Rough figures, taken from calculations and perturbed at random

{"formula": "α-Al2O3", "sg": "R-3c, rhombohedral", "case": "pair made of Hf replacing Al and C replacing O (Hf_Al–C_O)", "xc": "approximate DFT-HSE06", "acceptor ionization energy (0/−) [eV]": 4.51}